At the ML-r2SCAN meta-GGA level, TiTaAlC (space group P63mc) shows a spectral extent of optical hyperbolicity of 0.000 eV.
According to ML-r2SCAN meta-GGA, Ca1 In5 Pt1 (space group P4/mmm) has a spectral extent of optical hyperbolicity of 0.000 eV.